{"formula": "Ni4Ge3Si", "sg": "P21/m", "xc": "ML-r2SCAN meta-GGA", "Θ_D from the first moment of the phonon DOS [K]": 394}
{"formula": "Ca5Zr15Te6As6", "sg": "Cmmm", "xc": "ML-r2SCAN meta-GGA", "predicted band gap including spin-orbit coupling [eV]": 0.00}